# Approximate values from a learned model for materials that may not exist

Ta3Ni7 (space group C2/m, monoclinic) by ML-r2SCAN meta-GGA => longitudinal sound velocity vL 5.30 km/s